Estimated by a model fitted to DFT

[ML-HSE06] rutile SnO2 (P4_2/mnm), manganese in an interstitial position adjacent to vanadium in an interstitial position: binding energy (positive if they attract) (Mn_i(0) + vanadium_i(+1) → Mn_i–vanadium_i(+1)) = 1.05 eV